# Learned estimates of DFT results for possibly hypothetical materials

We ran ML-r2SCAN meta-GGA on IrSn on ZnS(110) and found that its interface energy E_int is 1.09 J/m2.
When melt-quenched amorphous La₀.₇₃Y₀.₁₈Ca₀.₀₉O₁.₁₁₃N₀.₂₂₈ is calculated with ML-r2SCAN+rVV10 (remark: a learned potential made the glass), the gravimetric density is 5.73 g cm⁻³.